Surrogate-model predictions

surrogate r2SCAN+rVV10 predicts that Pnma Nb2C(100) on Fm-3m Au(111) has an ideal work of separation (W_sep) of 3.31 J m⁻².
surrogate r2SCAN+rVV10 gives As(0001) on a NiCl2(0001) substrate (remark: this method failed a lab check: work of separation) an ideal work of separation (W_sep) of 0.24 J m⁻².
surrogate r2SCAN+rVV10 gives Al(111) on a TiSb2(112) substrate an ideal work of separation (W_sep) of 1.58 J m⁻².
surrogate r2SCAN+rVV10 predicts that the litharge-type SnO(001)/Pt3Sn(111) interface (remark: this method failed a lab check: a work of adhesion's change between two substrates) has a separation work of 1.5 J m⁻².
surrogate r2SCAN+rVV10 predicts that Cu(110) on a SiC(110) (F-43m) substrate (remark: this method failed a lab check: work of separation) has an ideal work of separation (W_sep) of 2.87 J m⁻².
surrogate r2SCAN+rVV10 predicts that Mo5Si3(110) on a NbFeSb(110) substrate (remark: this method failed a lab check: work of separation) has an ideal work of separation (W_sep) of 3.52 J m⁻².
surrogate r2SCAN+rVV10 gives ErSb(100) on a Zr5Te4(110) substrate an ideal work of separation (W_sep) of 0.83 J m⁻².
surrogate r2SCAN+rVV10 predicts that I4/m Ti4O5(101) on P6/mmm NbB2(10-11) has an ideal work of separation (W_sep) of 2.94 J m⁻².